- CrNi3As4 (Pm): ML-DFT-r2SCAN largest spin moment within a sphere 2.4 μB
- NaHf6Mn2O13 (P1): ML-r²SCAN+U largest spin moment within a sphere 4.2 μB
- MnRuNiSn (I-4m2): ML-DFT-r2SCAN largest spin moment within a sphere 3.8 μB
- CaV2Cl2 (Fddd): ML-DFT-r2SCAN largest spin moment within a sphere 1.6 μB
- Hf10Ta5Bi3Ru6Rh12 (P21/m): ML-DFT-r2SCAN largest spin moment within a sphere 0.3 μB
- GdPd (P2/c): ML-DFT-r2SCAN largest spin moment within a sphere 7.1 μB
- Ba4Cu2WMoO12 (R-3m): ML-r²SCAN+U largest spin moment within a sphere 0.7 μB
- MnZr2O4 (Ia-3d): ML-DFT-r2SCAN largest spin moment within a sphere 4.0 μB
- Mo2Pd9Au (P4/mmm): ML-DFT-r2SCAN largest spin moment within a sphere 1.1 μB
- CsMn2NiAg4I11 (P-6m2): ML-r²SCAN+U+rVV10 largest spin moment within a sphere 4.5 μB
- Ba3MnO5 (P43212): ML-r²SCAN+U largest spin moment within a sphere 2.5 μB
- Mn3Co8Ga5 (P63/mmc): ML-DFT-r2SCAN largest spin moment within a sphere 3.4 μB